Surrogate-model predictions for materials that may not exist.

HgZn₆O₇ (space group R3), temperature: 300 | ML-r²SCAN | isotropic average of the lattice thermal conductivity tensor at 300 K without isotopic disorder (phonon Boltzmann equation, r2SCAN meta-GGA) 5.1 W m⁻¹ K⁻¹
Na3BiO2 (space group P42/mnm) | ML-r²SCAN | isotropic average of the lattice thermal conductivity tensor at 300 K without isotopic disorder (phonon Boltzmann equation, r2SCAN meta-GGA) 1.85 W m⁻¹ K⁻¹
Ba₄La₃YGa₁₂O₂₈ (space group Cmm2), at 300 K | ML-r²SCAN | isotopically pure lattice thermal conductivity 1.36 W m⁻¹ K⁻¹
BiGaS₃ (space group Pmc2₁), at 300 K | ML-r²SCAN | isotopically pure lattice thermal conductivity 2.17 W m⁻¹ K⁻¹
Li₃Be₂AgGe₂Se₈ (space group P1̄) | ML-r²SCAN | isotropic average of the lattice thermal conductivity tensor at 300 K without isotopic disorder (phonon Boltzmann equation, r2SCAN meta-GGA) 1.83 W m⁻¹ K⁻¹
stannite-type Cu₂ZnSnS₄, at 300 K | ML-r²SCAN | isotopically pure lattice thermal conductivity 10.1 W m⁻¹ K⁻¹
Sm₂O₃ (space group Cc), temperature: 300 | ML-r²SCAN | isotropic average of the lattice thermal conductivity tensor at 300 K without isotopic disorder (phonon Boltzmann equation, r2SCAN meta-GGA) 2.78 W m⁻¹ K⁻¹
GeAs₂Te₂Se₂ (space group R3̄m), temperature: 300 | ML-r²SCAN | isotropic average of the lattice thermal conductivity tensor at 300 K without isotopic disorder (phonon Boltzmann equation, r2SCAN meta-GGA) 1.27 W m⁻¹ K⁻¹
Zn₃V₂O₈ (space group R3̄m), temperature: 300 | ML-r²SCAN | isotropic average of the lattice thermal conductivity tensor at 300 K without isotopic disorder (phonon Boltzmann equation, r2SCAN meta-GGA) 3.3 W m⁻¹ K⁻¹
ZnCd(CO₃)₂ (space group R3̄) | ML-r²SCAN | isotropic average of the lattice thermal conductivity tensor at 300 K without isotopic disorder (phonon Boltzmann equation, r2SCAN meta-GGA) 4.2 W m⁻¹ K⁻¹
KTh2(AsO4)3 (space group C2/c) | ML-r2SCAN+rVV10 | isotropic average of the lattice thermal conductivity tensor at 300 K without isotopic disorder (phonon Boltzmann equation, r2SCAN meta-GGA) 1.81 W m⁻¹ K⁻¹
NaH₆SeO₆Sc (space group R3), at 300 K | ML-r2SCAN+rVV10 | isotopically pure lattice thermal conductivity 1.54 W m⁻¹ K⁻¹
Na₄Ga₃Si₃O₁₂(ScH₄) (space group P4̄3n), at 300 K | ML-r²SCAN | isotopically pure lattice thermal conductivity 3.03 W m⁻¹ K⁻¹
H₆BrNO₈ (space group R3), at 300 K | ML-r2SCAN+rVV10 | isotopically pure lattice thermal conductivity 1.54 W m⁻¹ K⁻¹
MgCa2F8 (space group C2), at 300 K | ML-r2SCAN+U | isotopically pure lattice thermal conductivity 2.31 W m⁻¹ K⁻¹
Sm₃MnInS₇ (space group P6₃), at 300 K | ML-r²SCAN | isotopically pure lattice thermal conductivity 1.35 W m⁻¹ K⁻¹